Estimated by a model fitted to DFT

With ML-estimated HSE06, we obtain for the Fe_Cd-Ni_i pair in zinc-blende CdTe a neutral complex dissociation energy of 0.24 eV.
With ML-HSE06, we obtain for In on Hf's site next to P on O's site in hafnon (HfSiO4) a binding energy (positive if they attract) (In_Hf(-1) + P_O(0) → In_Hf–P_O(-1)) of 0.38 eV.
Calculations on a complex of a Ge atom occupying an Al site and Na replacing an Al atom in θ-Al2O3 with ML-predicted HSE06 yield a binding energy (positive if they attract) (Ge_Al(+1) + Na_Al(+1) → Ge_Al–Na_Al(+2)) of -0.12 eV.
With ML-HSE06, we obtain for an O atom occupying a N site paired with a Na_i interstitial in alpha-GaN a binding energy (positive if they attract) (O_N(+1) + Na_i(+1) + 2 e⁻ → O_N–Na_i(0)) of -0.22 eV.
With ML-predicted HSE06, we obtain for P on the Hf sublattice and Al substituting for Hf side by side in monoclinic HfO2 a pair binding energy at total charge +2 of 0.68 eV.
With ML-estimated HSE06, we obtain for the 1NN complex of the Zr_Sn substitutional defect with the Be_Sn substitutional defect in litharge-type SnO a binding energy (Fermi level at the valence band's top) of 0.14 eV.
With ML-estimated HSE06, we obtain for a complex of Sb on the B sublattice and an extra Cr atom between lattice sites at nearest-neighbour separation in cubic BN a defect-pair binding energy for Sb_B(0) + Cr_i(-1) → Sb_B–Cr_i(-1) of 2.29 eV.
With estimated HSE06, we obtain for Al on Ga's site next to C on Ga's site in β-Ga2O3 a defect-pair binding energy for Al_Ga(0) + C_Ga(+2) → Al_Ga–C_Ga(+2) of 0.06 eV.
With surrogate HSE06, we obtain for the Ba_Zr-H_i complex in monoclinic ZrO2 (P21/c) a neutral-state association energy of 3.84 eV.
With ML-HSE06, we obtain for a pair made of Cr at an interstitial site and vanadium at an interstitial site in diamond (C) a pairing energy for Crᵢ⁺¹ + vanadiumᵢ⁰ ⇌ (Crᵢ-vanadiumᵢ)⁺¹ (positive means attraction) of 3.12 eV.
With ML-estimated HSE06, we obtain for a nearest-neighbor pair of a Li atom occupying an In site and a Cu atom occupying an In site in bixbyite In2O3 a binding energy, neutral complex from neutral partners of 1.15 eV.
Calculations on the Hf_Zr-Ti_Si pair in zircon-type ZrSiO4 with ML-HSE06 yield a binding energy with the Fermi level at mid-gap of 0.1 eV.
Calculations on the nearest-neighbour configuration of an interstitial Mn atom and a single F interstitial in germanium with ML-predicted HSE06 yield a E_B (neutral) of 1.36 eV.
Calculations on S on the C sublattice as a nearest neighbour of a single Be atom replacing C in 3C-SiC (F-43m) with ML-predicted HSE06 yield a complex binding energy with E_F at mid-gap of 1.63 eV.
With ML-HSE06, we obtain for the Zn_Al substitutional defect immediately neighbouring Cl on the N sublattice in wurtzite AlN (P63mc) a binding energy, neutral complex from neutral partners of 5.15 eV.
With ML-estimated HSE06, we obtain for a complex of aluminum replacing an indium atom and calcium substituting for indium in CuAu-type InGaAs2 (an ordered alloy) a binding energy (positive if they attract) (Fermi level at the conduction band's bottom) of 0 eV.
With estimated HSE06, we obtain for a complex of substitutional I on the Se sublattice and a Li atom at an interstitial site in bulk 2H-WSe2 a binding energy for E_F pinned at the valence band's top of -0.46 eV.
Calculations on a complex of Al replacing a Sn atom and Sr replacing a Sn atom in tetragonal rutile SnO2 with ML-estimated HSE06 yield a binding energy (attraction positive) for Al_Sn(-1) + Sr_Sn(-1) → Al_Sn–Sr_Sn(-2) of 0.4 eV.
Calculations on substitutional Ti on the Ge sublattice paired with a Ge vacancy in alpha-quartz GeO2 (P3121) with estimated HSE06 yield a defect-pair binding energy for Ti_Ge(0) + v_Ge(-1) → Ti_Ge–v_Ge(-1) of 1.62 eV.
With surrogate HSE06, we obtain for the W_Mo-Ni_i complex in 2H-MoS2 (P63/mmc) a complex binding energy, W_Mo(0) + Ni_i(+1) → W_Mo–Ni_i(+1) of -0.06 eV.
Calculations on bromine in place of one oxygen atom next to interstitial lithium in bixbyite Sc2O3 with ML-predicted HSE06 yield a pair binding energy (Br_O(+3) + Li_i(+1) → Br_O–Li_i(+4)) of -0.46 eV.
Calculations on a complex of O on the Te sublattice and substitutional Sb on the Zn site at nearest-neighbour separation in ZnTe (F-43m) with ML-HSE06 yield an energy gain upon O_Te(0) + Sb_Zn(+1) → O_Te–Sb_Zn(+1) of 0.55 eV.
With ML-predicted HSE06, we obtain for the nearest-neighbour configuration of substitutional Sn on the Si site and Pd on the Ge sublattice in SiGe, ordered as zinc blende (the real alloy is random) a stabilization energy of the pair in Pd_Ge(-2) + Sn_Si(0) → Pd_Ge–Sn_Si(-2) of 0.18 eV.
With ML-estimated HSE06, we obtain for the Sb-on-Be substitution adjacent to the O monovacancy in wurtzite BeO (P63mc) an association energy for Sb_Be(+3) + v_O(+2) → Sb_Be–v_O(+5) of -2.93 eV.